All results below come from a machine-learned surrogate that estimates what the named method would give; none is a calculation or measurement. Some random noise has been added.

With ML-hybrid DFT (HSE06), the binding energy (positive if they attract) (between neutral defects) for Na on Si's site next to interstitial Zn in zinc-blende SiGe (F-43m, an ordered alloy) is 3.68 eV.
Property: interstitial trapping energy (energy before capture minus energy after, neutral charge states throughout); system: the O interstitial trapped by a dopant-vacancy complex of composition Mg4V in diamond cubic Si; ML-hybrid DFT (HSE06) value: 3.9 eV.
Property: binding energy (positive if they attract) (between neutral defects); system: the complex formed by a substitutional Zn impurity at the Si site and a substitutional Ag impurity at the Ge site in zinc blende SiGe (long-range-ordered alloy); ML-hybrid DFT (HSE06) value: about 0.9 eV.
Q: What is the ML-hybrid DFT (HSE06) pair binding energy (neutral defects, energy cost of separating the pair) for F at a substitutional site adjacent to Cd at a substitutional site in Si? A: 2.4 eV.
